| Compound | Space group | Theory | Reflectance at the dip minimum [%] |
|---|---|---|---|
| Ir3NiRu4Si4Zn4 | F-43m | ML-r2SCAN | 40.1 |
| LiScSr4 | P4/mmm | ML-r2SCAN | 42.4 |
| Nb7Os | Cmmm | ML-r2SCAN | 56.2 |
| BiNiO4 | I41md | ML-r2SCAN+U | 18.8 |
| Ga3RhRu2 | P4/mmm | ML-r2SCAN | 34.9 |
| N2PtTa | P63/mmc | ML-r2SCAN | 32.4 |
| AgAs2Se3Y6 | C2/m | ML-r2SCAN | 21.3 |
| As3Ti4 | R-3m | ML-r2SCAN+rVV10 | 40.1 |